KCuSbBr6 [Pmc21, No. 26]; ML-r²SCAN+rVV10; hole mass 3.9 mₑ